Machine-learning estimates, not calculations

According to ML-r²SCAN+rVV10, the Ti₂AlC(0001)/AgTcO₄(101) interface (remark: this method failed a lab check: work of separation) has a work of separation W_sep of 5.4 J/m2.